Estimated by a model fitted to DFT

| formula | theory | remark | interfacial cleavage energy [J m-2] |
|---|---|---|---|
| Pd (001)–Ta2B (101) interface | ML-estimated r2SCAN+rVV10 | this method has passed no lab check, and failed one on pairs that react | 4.95 |